# Approximate values from a learned model (not calculations)

ML-r2SCAN, quasi-harmonic to first order gives ScAgO₂ (P2₁/c, No. 14) a mean linear thermal expansion at 300 K by r2SCAN of 7 10⁻⁶/K. ML-r²SCAN gives Mg₁₄CdZnO₁₆ (P4/mmm, No. 123) a mean linear thermal expansion at 300 K of 11 ppm/K. ML-r²SCAN predicts that Ca₅S₃ (P6₃/mcm, No. 193) has a mean linear thermal expansion at 300 K of 17 ppm/K. ML-r2SCAN+rVV10 gives PbGeTe₂ (R3m, No. 160) a mean linear thermal expansion at 300 K of 14 ppm/K.